Predictions of a model fitted to DFT (not calculations):

According to ML-r²SCAN with HSE06's shift, amorphous As11Te62Se27 (remark: a learned potential made the glass; this method failed a lab check) has a predicted Tauc gap of 0.65 eV.